| crystal | symmetry | functional | CBM effective mass [m₀] |
|---|---|---|---|
| Tl3B4As4H3 | Pm | ML-r2SCAN+rVV10 | 0.36 |
| Pu6Hf3Al4Cr8O36 | C2/c | ML-r2SCAN, without spin-orbit coupling, over all directions | 19.1 |